Estimates from a network trained on simulations for possibly hypothetical materials (not calculations):

crystal; space group; system; method; remark; result
(131) monoclinic ScCo3O6 surface; C2/m, no. 12; from the bulk band edges; ML-HSE06; -; ionization energy 7.01 eV
Ba0.5Pb0.5HfO3/LaScO3 interface, strained to LaScO3 (001); -; -; an ML model of a dielectric-dependent hybrid+SOC; this method failed a lab check; hole barrier from the first layer into the second 0.47 eV
orthorhombic CaTaB4; Pbam, no. 55; -; ML-PBEsol; -; bulk modulus 188 GPa
amorphous Sn52As31W17 oxide; -; -; ML-r2SCAN+rVV10; a learned potential made the glass; formation energy -1.75 eV/atom
tetragonal LiAlSe2; I-42d, no. 122; -; ML-r2SCAN+rVV10; -; mean lattice thermal conductivity with one isotope of each element at 300 K by the Boltzmann equation in r2SCAN 12.6 W/(m K)
Au3Cu/ZnS(001) interface; -; -; ML-r2SCAN; -; interface energy 0.91 J/m²
cubic W; Pm-3n, no. 223; dilute solid solution of ruthenium; ML-r2SCAN; -; heat of solution from its element 0.11 eV
tetragonal Ba24Zr3TcO31Cl; P4mm, no. 99; -; ML-r2SCAN; -; bulk modulus 74 GPa
tetragonal TmNbO4; I41/a, no. 88; oxygen monovacancy, at the chemical potential limit most favorable to the defect; ML-r2SCAN with HSE06 band edges; further charges may be stable; formation energy with Fermi level in mid gap -0.12 eV
ZrO2 with a CrIr overlayer, with 7 interfacial O atoms per nm²; -; -; ML-r2SCAN; a learned potential made the glass; unrelaxed work of separation 2.74 J/m²
tetragonal NaTbO2; I41/amd, no. 141; -; ML-r2SCAN; -; bulk modulus 107 GPa
(10-14) rhombohedral Ni3Pb2S2 surface; R-3m, no. 166; -; ML-RPBE; -; adsorption energy of O by RPBE 1.02 eV
melt-quenched amorphous Hf0.62La0.38O0.905N0.603; -; -; ML-r2SCAN+rVV10; a learned potential made the glass; Young's modulus 113 GPa
monoclinic C9H9BrO3; P21, no. 4; -; ML-r2SCAN+rVV10; -; hole mass 7.2 m_e
HfSi/ZnO(000-1) interface; -; -; ML-r2SCAN with HSE06 band edges; this method failed a lab check; electron barrier 0.12 eV
PdCu3(110)/ScAuSn(100) junction; -; -; ML-r2SCAN+rVV10; this method failed a lab check; work of separation 2.75 J/m²
amorphous Sb45Se44Te11; -; -; ML-r2SCAN; a learned potential made the glass; static dielectric constant 34.3
BaHf0.25Ti0.75O3/KTa0.5Sb0.5O3 on SrTiO3(001); -; -; an ML model of a dielectric-dependent hybrid+SOC; this method failed a lab check; hole barrier from the first layer into the second 0.71 eV
trigonal ErPdIn; P3212, no. 153; -; ML-r2SCAN; -; bulk modulus 97 GPa
hexagonal Mg3PdAl5; P-62m, no. 189; -; ML-r2SCAN; -; shear modulus 33.8 GPa
orthorhombic Na3GaSb2; Ibam, no. 72; -; ML-r2SCAN+rVV10; -; hole mass 0.67 m_e
β-Al0.25In0.5Ga1.25O3/β-AlGaO3 interface, strained to β-Al1.5Ga0.5O3 (−201); -; -; an ML model of a dielectric-dependent hybrid+SOC; this method failed a lab check; electron barrier from the first layer into the second 1.14 eV
orthorhombic CaTiO3; Pnma, no. 62; fluorine atom occupying an oxygen lattice site; ML-r2SCAN with HSE06 band edges; further charges may be stable; transition level above valence band (+1/0) 3.92 eV
triclinic Ag3Sc3TiSe8; P1, no. 1; -; ML-HSE06; -; predicted band gap 1.17 eV